Crystal, Theory, Remark, Schottky barrier to the conduction band [eV]
Fm-3m Cu(111)/P63/mmc InGaO3(10-12), ML-r2SCAN+rVV10 with HSE06 band edges, this method failed a lab check, 0.06
R-3m Sb(0001) on R-3m NaYS2(0001), ML-r2SCAN+rVV10 with HSE06 band edges, this method failed a lab check, 2.59
P4/mmm PdHg(110)/P63/mmc InGaO3(11-20), ML-r2SCAN+rVV10 with HSE06 band edges, this method failed a lab check, 0.63
P21/m MoTe2(001)/Fm-3m CrN(100), ML-r2SCAN+rVV10 with HSE06 band edges, this method failed a lab check, 0.78
Pm-3m HoRh(110)/Fm-3m CdF2(111), ML-r2SCAN+rVV10 with HSE06 band edges, this method failed a lab check; 4f levels left out, 0.07
P4/mmm TiAl(001)/Cc Cu2SiS3(010), ML-r2SCAN+rVV10 with HSE06 band edges, this method failed a lab check, 1.20
P63/mmc RhTe(10-11)/R-3m CaCN2(01-12), ML-r2SCAN+rVV10 with HSE06 band edges, this method failed a lab check, 3.08
P6422 TaSi2(10-10)/Fdd2 Sr3P4(110), ML-r2SCAN+rVV10 with HSE06 band edges, this method failed a lab check, 0.50